formula & functional & remark & predicted Tauc gap [eV] \\
\hline
amorphous Li65Si35 oxide & ML-r²SCAN with HSE06's shift & a learned potential made the glass; this method failed a lab check & 6.10 \\
amorphous Si61Li33Hf6 oxide & ML-r²SCAN with HSE06's shift & a learned potential made the glass; this method failed a lab check & 6.53 \\
amorphous N71Al25Ca4 oxide & ML-r²SCAN with HSE06's shift & a learned potential made the glass; this method failed a lab check & 4.71 \\
non-crystalline GeO$_2$–Sc$_2$O$_3$–ZrO$_2$ (95.4 mol% GeO$_2$, 1.5 mol% Sc$_2$O$_3$, 3 mol% ZrO$_2$) & ML-r²SCAN with HSE06's shift & a learned potential made the glass; this method failed a lab check & 4.90 \\
non-crystalline Zr$_{0.82}$Mg$_{0.18}$O$_{0.75}$N$_{0.72}$ & ML-r²SCAN with HSE06's shift & a learned potential made the glass; this method failed a lab check & 3.05 \\
amorphous Al68La18B14 oxynitride with 42% N & ML-r²SCAN with HSE06's shift & a learned potential made the glass; this method failed a lab check & 4.47 \\
amorphous Ti80Nb16Si4 oxide & ML-r²SCAN with HSE06's shift & a learned potential made the glass; this method failed a lab check & 4.04 \\
non-crystalline Te$_{0.69}$Sc$_{0.31}$O$_{0.6}$N$_{0.83}$ & ML-r²SCAN with HSE06's shift & a learned potential made the glass; this method failed a lab check & 2.53 \\
non-crystalline Ge$_{16}$Te$_{13}$Se$_{71}$ (at.%) & ML-r²SCAN with HSE06's shift & a learned potential made the glass; this method failed a lab check & 1.37 \\
non-crystalline Hf$_{0.57}$Si$_{0.43}$O$_{1.85}$N$_{0.1}$ & ML-r²SCAN with HSE06's shift & a learned potential made the glass; this method failed a lab check & 5.23 \\
non-crystalline Sr$_{0.97}$Zn$_{0.03}$O$_{0.26}$N$_{0.5}$ & ML-r²SCAN with HSE06's shift & a learned potential made the glass; this method failed a lab check & 2.13 \\
non-crystalline TiO$_2$–Al$_2$O$_3$–HfO$_2$ (46.6 mol% TiO$_2$, 22.7 mol% Al$_2$O$_3$, 30.7 mol% HfO$_2$) & ML-r²SCAN with HSE06's shift & a learned potential made the glass; this method failed a lab check & 4.27 \\
non-crystalline HfO$_2$–Y$_2$O$_3$–TiO$_2$ (47.6 mol% HfO$_2$, 22 mol% Y$_2$O$_3$, 30.5 mol% TiO$_2$) & ML-r²SCAN with HSE06's shift & a learned potential made the glass; this method failed a lab check & 4.44 \\
non-crystalline Si$_{0.7}$Al$_{0.3}$O$_{1.44}$N$_{0.27}$ & ML-r²SCAN with HSE06's shift & a learned potential made the glass; this method failed a lab check & 5.97 \\
amorphous Zn37Ge36Cu27 oxide & ML-r²SCAN with HSE06's shift & a learned potential made the glass; this method failed a lab check & 3.20 \\
non-crystalline Ca$_{0.51}$Y$_{0.37}$Zr$_{0.12}$O$_{0.68}$N$_{0.42}$ & ML-r²SCAN with HSE06's shift & a learned potential made the glass; this method failed a lab check & 3.01 \\
non-crystalline WO$_3$–SiO$_2$ (64 mol% WO$_3$, 36 mol% SiO$_2$) & ML-r²SCAN with HSE06's shift & a learned potential made the glass; this method failed a lab check & 4.18 \\
non-crystalline Ni$_{31}$In$_{22}$Ge$_{47}$ (at.%) & ML-r²SCAN with HSE06's shift & a learned potential made the glass; this method failed a lab check & 1.30 \\
non-crystalline HfO$_2$–PbO–SiO$_2$ (42 mol% HfO$_2$, 32 mol% PbO, 26 mol% SiO$_2$) & ML-r²SCAN with HSE06's shift & a learned potential made the glass; this method failed a lab check & 4.00 \\
non-crystalline In$_{14}$Te$_{54}$S$_{32}$ (at.%) & ML-r²SCAN with HSE06's shift & a learned potential made the glass; this method failed a lab check & 0.66 \\
amorphous P63Nb37 oxide & ML-r²SCAN with HSE06's shift & a learned potential made the glass; this method failed a lab check & 4.27 \\
amorphous Sc70Si30 oxynitride with 6% N & ML-r²SCAN with HSE06's shift & a learned potential made the glass; this method failed a lab check & 5.04 \\
non-crystalline TiO$_2$–SrO (85 mol% TiO$_2$, 15 mol% SrO) & ML-r²SCAN with HSE06's shift & a learned potential made the glass; this method failed a lab check & 4.13 \\
non-crystalline HfO$_2$–ZrO$_2$–SiO$_2$ (48 mol% HfO$_2$, 30 mol% ZrO$_2$, 22 mol% SiO$_2$) & ML-r²SCAN with HSE06's shift & a learned potential made the glass; this method failed a lab check & 5.43 \\